Estimates, from a fitted model

compound | ML-estimated formation energy [eV per atom]
In2F (P4/mmm, tetragonal): -1.2
PtI2: -0.16
SnSb2O7: -1.6
CLi2S3: -0.74
Cu3NaTe2: -0.37
InMoP: -0.34
EuSm2CuO5: -3.2
TeI2: -0.09
ZnGaNi2: -0.39
MoN4O13: -0.52
ErSb0.8As0.2: -1.2
Yb3SbO6: -3.2
Cu2WO3F4: -2.0
Ta0.06TiMo2.94: -0.13
Yb6Mn: -0.03
Rb2GeCl6 (Fm-3m, cubic): -1.7
AgCd3: -0.05
Y5In3: -0.54
Gd9Mn6Nb6C23: -0.53
FeCl3H12O6 (R-3c, rhombohedral): -1.0
SrHo2Pd4Au2: -0.8
EuMgZrOF7: -4.0
SrLa2O4: -3.5
KZnCl3: -1.8